Surrogate-model predictions

Pt3Ge(101)/Nb(110) interface by ML-estimated r2SCAN+rVV10 → ideal work of separation 4.7 J/m²
V3B4(001)/YNi2(111) interface by ML-estimated r2SCAN+rVV10 → ideal work of separation 3.6 J/m²
Im-3m Fe(110) on Immm K2PtS2(001) by ML-estimated r2SCAN+rVV10 (remark: this method failed a lab check: work of separation) → ideal work of separation 0.5 J/m²
Cmmm Ta5B6(010) on Pm-3m Sc3InN(100) by ML-estimated r2SCAN+rVV10 → ideal work of separation 4.2 J/m²
Cs2ZrCl6(110)/LaOF(100) interface by ML-estimated r2SCAN+rVV10 → ideal work of separation 0.3 J/m²
RuO2(100) (rutile structure) with an Ir(001) overlayer by ML-estimated r2SCAN+rVV10 (remark: this method has passed no lab check, and failed one on pairs that react) → ideal work of separation 2.9 J/m²
Zr5Al3C(10-10)/Sr2Ta2O7(010) interface by ML-estimated r2SCAN+rVV10 (remark: this method failed a lab check: work of separation) → ideal work of separation 1.1 J/m²
FeB(110)/CsICl2(01-12) interface by ML-estimated r2SCAN+rVV10 (remark: this method failed a lab check: work of separation) → ideal work of separation 0.9 J/m²
OsB2(210) (ruthenium diboride structure) with an Al(111) overlayer by ML-estimated r2SCAN+rVV10 (remark: this method has passed no lab check, and failed one on pairs that react) → ideal work of separation 2.6 J/m²
Al(100)/LiOH(001) interface by ML-estimated r2SCAN+rVV10 (remark: this method failed a lab check: work of separation) → ideal work of separation 0.2 J/m²
Ta2Si(112) (CuAl2 structure) with an AgMg(110) overlayer by ML-estimated r2SCAN+rVV10 (remark: this method has passed no lab check, and failed one on pairs that react) → ideal work of separation 2.3 J/m²
I4/mmm Bi2O2Se(103) on Fm-3m Rb2Se(110) by ML-estimated r2SCAN+rVV10 → ideal work of separation 0.6 J/m²